formula, symmetry, theory, remark, predicted band gap [eV]
spinel Dy₂CdS₄, -, ML-HSE06, 4f levels left out, 2.01
Pd3O5(OH), Cm, ML-HSE06, -, 0.54
HoTiC₂, Pnma, ML-HSE06, 4f levels left out, 0.00
InCdO2Cl, P4mm, ML-HSE06, -, 2.63
Na7LiAu4O2, F-43m, ML-HSE06, -, 0.65
LaBiBr₆, P6̄, ML-HSE06, -, 3.85
KScTi₂O₆, R3̄, ML-PBE0, -, 6.06
Cs₂NaCaH₅, I4mm, ML-G0W0 with spin-orbit coupling, -, 4.91
CsTbS₂, R3̄m, ML-HSE06, 4f levels left out, 2.99
Cs₆RbSiAs₇Te₁₅, P2/c, ML-HSE06, -, 1.47
KMgBr₂Cl, P2₁/m, ML-HSE06, -, 5.52
HgBe₇Te₈, R3m, ML-HSE06, -, 1.84
NaLuAlOsO₆, R3, ML-HSE06, -, 2.33
Eu₂W₂MoO₁₂, P2₁2₁2₁, ML-HSE06, -, 3.48
Pd3Pt2Sb2, C2/m, ML-HSE06, -, 0.00
Rb₂HgH₄, Fddd, ML-HSE06, -, 3.84
NiZnMnMo₄B₇N₇Se₂S₆Br₆, P3, ML-HSE06, -, 1.55
Y₅NbN₆, C2/m, ML-HSE06, -, 0.00
Zr(SnO₃)₂, P2₁/c, ML-DD-r2SCANH with spin-orbit coupling, -, 4.88
Rb₄CdCl₆, R3̄c, ML-HSE06, -, 5.42
C4GaO2, Cmcm, ML-HSE06, -, 0.69
Cu₂Ir₂NF₁₅, I4₁22, ML-HSE06, -, 1.80
K₂Be₂Si₂O₇, Pnn2, ML-HSE06, -, 6.52
ordered Cs₀.₅Rb₀.₅GaI₄, R3̄, ML-HSE06, -, 3.79
Rb₂ScPuSe₄, P2/m, ML-HSE06, -, 1.99
Cu₃Bi₂O₉, C2, ML-HSE06, -, 0.50
MoBS₃, P3̄m1, ML-HSE06, -, 1.62
RbAgHgS₂, P2/c, ML-HSE06, -, 2.71
K3VO4, Pna21, ML-HSEsol, -, 5.54
C₁₀H₁₀N₄O₆Zn, P2₁/c, ML-HSE06, -, 4.00
BaNiSnSe₂S₂, P1, ML-HSE06, -, 1.98
KMn₃O₆, C2/m, ML-HSE06, -, 2.42